# Output of a DFT surrogate for real and hypothetical materials (not first-principles results)

Task: estimate the ML-r2SCAN+rVV10 with HSE06 band edges result for ZnAl2O4 (001) (spinel structure) covered by Pb (111).
Answer: electron barrier 2.3 eV

Task: estimate the ML-r2SCAN+rVV10 with HSE06 band edges result for ThO2 (110) (fluorite structure) covered by K (110).
Answer: electron barrier 1.8 eV

Task: estimate the ML-r2SCAN+rVV10 with HSE06 band edges result for BaWO4 (001) (scheelite structure) covered by Pt (111).
Answer: electron barrier 2.9 eV

Q: What does ML-r2SCAN+rVV10 with HSE06 band edges give for BaSO4 (001) (baryte structure) covered by Ir (111)?
A: The electron barrier is 4.8 eV.

Task: estimate the ML-r2SCAN+rVV10 with HSE06 band edges result for BaWO4 (001) (scheelite structure) covered by Sb (0001).
Answer: electron barrier 2.6 eV

Q: What does ML-r2SCAN+rVV10 with HSE06 band edges give for YVO4 (100) (zircon structure) covered by Tl (0001)?
A: The electron barrier is 0.2 eV.

Q: What does ML-r2SCAN+rVV10 with HSE06 band edges give for NiAl(110) on BaSO4(100) (baryte structure)?
A: The electron barrier is 3.1 eV.

Q: What does ML-r2SCAN+rVV10 with HSE06 band edges give for In(101) on AlF3(11−20) (rhombohedral trifluoride structure)?
A: The electron barrier is 1.1 eV.